{"compound": "Ta5Ga2Ru6Pt", "space_group": "P1", "method": "ML-DFT-r2SCAN", "incompressibility [GPa]": 256}
{"compound": "In0.5Al0.1875Ga0.3125As/Hg0.125Zn0.5Cd0.375Se on InP(001)", "method": "ML-HSE06 + SOC", "remark": "this method failed a lab check", "ΔEv (first layer relative to the second layer) [eV]": 0.61}
{"compound": "GaMnAs3H4S6N2", "space_group": "C2/c", "method": "ML-DFT-HSE06", "estimated band-gap energy [eV]": 2.83}
{"compound": "amorphous 68.4GeO2·31.6B2O3", "method": "ML-r²SCAN with HSE06's shift", "remark": "a learned potential made the glass; this method failed a lab check", "estimated optical band gap Eg from the Tauc plot [eV]": 5.76}
{"compound": "Ti2Ca3N", "space_group": "P4132", "method": "ML-r²SCAN+rVV10, quasi-harmonic to first order", "average linear CTE at room temperature (r2SCAN) [×10⁻⁶ K⁻¹]": 12.0}
{"compound": "Pd8MoMg2", "space_group": "C2/m", "method": "ML-DFT-r2SCAN", "formation energy from the elements [eV atom⁻¹]": -0.32}
{"compound": "Y3Co2Si7", "space_group": "Amm2", "method": "ML-r²SCAN, quasi-harmonic to first order", "average linear CTE at room temperature (r2SCAN) [×10⁻⁶ K⁻¹]": 9.9}
{"compound": "bilayer Zr2CS2", "method": "ML-r²SCAN+rVV10", "remark": "this method failed a lab check", "work of separation [J/m^2]": 0.316}
{"compound": "amorphous Al0.53Si0.47O1.535N0.133", "method": "ML-DFT-r2SCAN", "remark": "a learned potential made the glass", "estimated band gap Eg including band-tail states [eV]": 3.87}
{"compound": "Sr2BaF8", "space_group": "Immm", "method": "ML-DFT-HSE06", "estimated band-gap energy [eV]": 2.43}
{"compound": "V3Ge on AlN(000-1)", "method": "ML-r²SCAN with HSE06 band edges", "remark": "this method failed a lab check", "Schottky barrier height for electrons [eV]": 2.33}
{"compound": "ZrW2/Cd2SeTe (001) interface", "method": "ML-DFT-r2SCAN", "interface energy per unit area [J/m^2]": 0.45}